Estimates, from a fitted model

Table. ML-estimated Debye temperature [kelvins].
Hf0.85Sm0.15V2Ga4 (I4/mmm) is 414
NaAl0.99Ga0.01Si is 376
Bi1 Co1 Pr4 is 166
GaHg is 107
Co1 Ga8 La2 is 316
silicon monotelluride (R-3m) is 236
GeO is 380
B6Mn21Sc2 is 546
Cs1 Mn2 S2 is 224
Ca1 Cd1 Si1 (P-62m) is 348
Na5 P2 Pt1 is 266
C4 Ni5 is 480
Bi4 Na1 S8 Tb1 is 208
N7 Os2 Zn2 is 408
Co1 Gd1 Pd1 (Pnma) is 234
LuGe0.0626Ni0.68Si3.0674 is 466
F4 Li1 Ni1 Tl1 is 295
Al10 Cd3 Ce16 (P-62m) is 201
NaNi2Se4 is 211
Gd1 Mg1 Sb1 is 253
I1 Mn1 Te2 is 146
Cu0.465Ga0.43Ge0.565O0.25S1.75 is 318
Cu2 Ga2 Sm1 is 318
As1 Bi1 Mo1 is 249